monoclinic Zr2Rh2BiSb (space group Pm), absolute temperature 300 K; ML-DFT (r2SCAN); isotopically pure κph: 11 W/(m K)
CoRhGe2 (space group Pmc21); ML-DFT (r2SCAN); formation energy per atom: -0.3 eV per atom
amorphous As73La27 oxynitride with 40% N; ML-DFT (r2SCAN) (remark: a learned potential made the glass); form. energy: -1.7 eV per atom
orthorhombic Au3Hg5Te (space group Ima2); ML-hybrid DFT (HSE06); predicted electronic band gap: 0.0 eV
rhombohedral Sr5Hf2VCo4N9 (space group R3); ML-DFT (r2SCAN); B0: 115 GPa
hexagonal La3CuGeSe7 (space group P63), Mg-on-Cu substitution; ML-hybrid DFT (HSE06) (remark: further charges may be stable); transition level ε(+/0) measured from the VBM: 2.1 eV
CrMn5Co2 (space group I4/mmm); ML-DFT (r2SCAN); predicted electronic band gap: 0.0 eV
MgB2O2(OH)4 (space group P21/m); ML-DFT (r2SCAN); conduction-band effective mass: 0.6 m_0
monoclinic LiAsSeS(010) surface (space group Pm); ML-RPBE; RPBE ΔE_ads(*Cl): 0.1 eV
R-3m KLaS2(10-14) on F-43m ZnSe(110); ML-r2SCAN+rVV10 with HSE06 band edges; valence-band edge of KLaS2 above that of ZnSe: -0.7 eV
orthorhombic K9Cu7O8 (space group Amm2); ML-r2SCAN+U; shear modulus of elasticity: 12 GPa
orthorhombic Sn3GaSb2 (space group Pmc21); ML-hybrid DFT (HSE06); predicted electronic band gap: 0.0 eV
triclinic Na3MnTi2S6 (space group P-1), neutral S vacancy defect, S-rich regime; ML-r2SCAN+rVV10; formation energy E_f: 3.5 eV
rhombohedral Rb3AuSe2 (space group R-3c); ML-r2SCAN+rVV10; shear modulus of elasticity: 6 GPa
tetragonal Cd3Ag9Pt2Au(103) surface (space group I4/mmm); ML-DFT (r2SCAN); workfunction: 4.3 eV
tetragonal Eu2NiSi2O7 (space group P-421m); ML-PBEsol+U (remark: without LO-TO splitting); highest-frequency Γ mode without LO–TO splitting: 1006 cm^-1
two-layer NaInI4O12; ML-r2SCAN+rVV10 (remark: this method failed a lab check); work of adhesion (Wad): 0.76 J/m2
monoclinic Tl2Ba2GeSe5 (space group P21); ML-hybrid DFT (HSE06); predicted electronic band gap: 1.9 eV
ZrRu(110)/GeSe(100) interface; ML-r2SCAN+rVV10 with HSE06 band edges (remark: this method failed a lab check); Schottky barrier Φn: 0.4 eV
amorphous Si63Mg28Ti9 oxide; an ML model of a learned potential; density ρ: 2.5 g/cm3
orthorhombic V4NiB4(001) surface (space group Immm); ML-DFT (r2SCAN); workfunction: 4.5 eV
trigonal Hf9ScTlBi5 (space group P3m1), single Bi ↔ Tl site swap, charge: 0; ML-r2SCAN+rVV10; E_f (close antisite pair): 0.2 eV
cubic K2TiCl6 (space group Fm-3m); ML-r2SCAN+rVV10 (remark: without LO-TO splitting); highest-frequency Γ mode without LO–TO splitting: 354 cm^-1
non-crystalline Ba23.5Hf17.7O58.8; ML-r2SCAN+rVV10 (remark: a learned potential made the glass); energy of formation from the elements: -3.4 eV per atom